Machine-learning estimates for real and hypothetical materials (not simulated directly).

We ran ML-HSEsol on monoclinic Cd16Zn15InPS31 (Cm) and found that its estimated band gap is 2.09 eV.

When monoclinic La2Po2O5Se2 (C2/m) is calculated with ML-HSE06, the estimated band gap is 1.66 eV.

We ran ML-HSE06 on CaTiS3 (P1) and found that its estimated band gap is 1.42 eV.

We ran ML-HSE06+D3 on monoclinic TlBi4In6GaSe18 (Pm) and found that its estimated band gap is 1.39 eV.

We ran ML-HSE06 on monoclinic Ga7CrO12 (C2/c) and found that its estimated band gap is 3.95 eV.

We ran ML-HSE06 on Na8Cu2Te2S5 (Cmcm) and found that its estimated band gap is 1.03 eV.

We ran ML-HSE06 on orthorhombic Yb3AsN (Pnma) and found that its estimated band gap is 0.32 eV.

We ran ML-HSE06+D3 on monoclinic Li3CuBeS3 (Cm) and found that its estimated band gap is 3.48 eV.